CsPt2Al2 (R-3m) by ML-r²SCAN -> electron-phonon resistivity at 300 K 21.5 uOhm cm
Sc2Ir3Au (Cmmm) by ML-r²SCAN -> electron-phonon resistivity at 300 K 10.0 uOhm cm
Ti6Sn2N (C2/m) by ML-PBEsol + spin-orbit coupling -> electron-phonon resistivity at 300 K 92 uOhm cm
ZrTi2Ga4 (I4/mmm) by ML-r²SCAN -> electron-phonon resistivity at 300 K 40.3 uOhm cm
Zr3Al15Ga2 (P-43m) by ML-PBEsol + spin-orbit coupling -> electron-phonon resistivity at 300 K 23.5 uOhm cm
Hf2ZnN (P63/mmc) by ML-r²SCAN -> electron-phonon resistivity at 300 K 38.3 uOhm cm
Ca2FeGa (R3m) by ML-r²SCAN -> electron-phonon resistivity at 300 K 46.1 uOhm cm
Ba3PdIn3 (C2/m) by ML-r²SCAN -> electron-phonon resistivity at 300 K 107 uOhm cm